Machine-learning estimates, not calculations

We ran estimated r²SCAN+rVV10 on PdAs2 (110) on top of V (110) and found that its separation work is 3.7 J/m2.
When PdCoO2 (0001) on top of CrI3 (0001) is calculated with estimated r²SCAN+rVV10 (remark: this method failed a lab check: work of separation), the separation work is 1.56 J/m2.
We ran estimated r²SCAN+rVV10 on TaAs2 (10-1) on top of Ag2SiO3 (010) (remark: this method failed a lab check: work of separation) and found that its separation work is 1.31 J/m2.
We ran estimated r²SCAN+rVV10 on NiSi (111) on top of Sb2Te (0001) and found that its separation work is 1.41 J/m2.
When CuS (0001) on top of BiCuS2 (001) is calculated with estimated r²SCAN+rVV10 (remark: this method failed a lab check: work of separation), the separation work is 0.95 J/m2.
When TaN (10-10) (P-6m2) on top of AuSn4 (010) is calculated with estimated r²SCAN+rVV10, the separation work is 0.9 J/m2.
When ThNi2 (10-11) on top of Hf2Si (211) is calculated with estimated r²SCAN+rVV10, the separation work is 3.45 J/m2.
We ran estimated r²SCAN+rVV10 on NbAs (001) on top of ScB2 (0001) and found that its separation work is 5.18 J/m2.
We ran estimated r²SCAN+rVV10 on I4/mcm W2B(211) on Cmcm HfSi2(001) and found that its separation work is 4.2 J/m2.
We ran estimated r²SCAN+rVV10 on Nb3Te (100) on top of MgPd (110) and found that its separation work is 2.37 J/m2.
We ran estimated r²SCAN+rVV10 on ZrRu (110) on top of ZnAl2O4 (110) (remark: this method failed a lab check: work of separation) and found that its separation work is 2.34 J/m2.
We ran estimated r²SCAN+rVV10 on R-3m Pt2Te3(0001) on Pm-3n V3Sn(100) and found that its separation work is 1.86 J/m2.
We ran estimated r²SCAN+rVV10 on Pm-3m VRh3(100) on Pm-3m PrCd(100) and found that its separation work is 4.1 J/m2.
We ran estimated r²SCAN+rVV10 on the Cu (111)–rutile-type SiO2 (100) interface (remark: this method failed a lab check: a work of adhesion's change between two substrates) and found that its ideal work of separation (W_sep) is 0.41 J/m2.
We ran estimated r²SCAN+rVV10 on Ta2N (11-2-1) on top of NdPt2 (111) and found that its separation work is 3.39 J/m2.
We ran estimated r²SCAN+rVV10 on Rh(111) on N-ended Ta2N(0001) (ε-Fe2N structure) (remark: this method has passed no lab check, and failed one on pairs that react) and found that its ideal work of separation (W_sep) is 2.85 J/m2.